Source of all values: a machine-learned model estimating the named method's output, not calculations or measurements. Some random noise has been added.

This section concerns a cluster of three Se substituted next to a vacancy in Si with vanadium at an interstitial site attached (remark: all defects neutral), whose incremental interstitial binding energy in estimated HSE06 is 1.19 eV.
Question: For an extra Al atom between lattice sites attached to the As2V complex in Ge (remark: all defects neutral), what is the incremental interstitial binding energy in estimated HSE06? Answer: 4.8 eV.
The estimated HSE06 pairwise binding energy for the nearest-neighbour pair of Re occupying one Si site and Pt at an interstitial site in Si (remark: all defects neutral) is 3.3 eV.
The estimated HSE06 prediction for the neutral-pair binding energy of interstitial O immediately neighbouring Fe on the Si sublattice in SiGe, ordered as zinc blende (the real alloy is random) is 0.6 eV.
The pair stabilization energy (energy saved by combining two neutral defects into a neutral complex) obtained with estimated HSE06 for a single Br atom replacing Ge and a single H interstitial on neighbouring sites in SiGe, ordered as zinc blende (the real alloy is random) is about 2.0 eV.
The estimated HSE06 value of the pair binding energy (neutral charge states, negative if unbound) for an interstitial N atom paired with the Be-on-Si substitution at nearest-neighbour distance in silicon is about 2.3 eV.
For the pair stabilization energy (energy saved by combining two neutral defects into a neutral complex) for a pair of adjacent defects in Ge comprising Na occupying one Ge site and La occupying one Ge site, the estimated HSE06 value is 2.95 eV.
Density functional theory with estimated HSE06 puts the association energy (energy released on pairing, with all species neutral) for Ba at a site normally held by Ge with the Li_Ge substitutional defect as its nearest neighbour in SiGe (F-43m) at 2.0 eV.
Density functional theory with estimated HSE06 puts the pair binding energy (neutral charge states, negative if unbound) for a defect pair in SiGe, ordered as zinc blende (the real alloy is random) with the Cu_Si substitutional defect next to the Bi_Ge substitutional defect at about 1.73 eV.
Method: estimated HSE06; property: cumulative binding energy; structure: the dopant-decorated vacancy P3SnV in germanium (remark: all defects neutral); value: 4.39 eV.
The predicted incremental interstitial binding energy for interstitial vanadium attached to a vacancy whose nearest neighbours include one Mg in Si (Fd-3m) (remark: all defects neutral), using estimated HSE06, is 2.42 eV.
As for the defect in silicon made by adding a single N interstitial to a vacant site bordered by four Ge in substitutional positions, the sequential binding energy (energy with which the preformed neutral cluster holds one further neutral interstitial) with estimated HSE06 comes out at 3.3 eV.
[estimated HSE06] The neutral-pair binding energy (positive when the pair is more stable than its separate neutral parts) for a complex of the Na_i defect and one Al atom in place of a host Ge atom at nearest-neighbour separation in SiGe, ordered as zinc blende (the real alloy is random) is 1.5 eV.
The estimated HSE06 functional places the pair stabilization energy (energy saved by combining two neutral defects into a neutral complex) for SiGe (F-43m) containing an interstitial Na atom and one Mn atom in place of a host Ge atom as nearest neighbours at 1.73 eV.
Estimated HSE06 neutral-pair binding energy for a defect pair in SiGe with Cu on the Ge sublattice next to Be occupying one Si site: 0.4 eV.
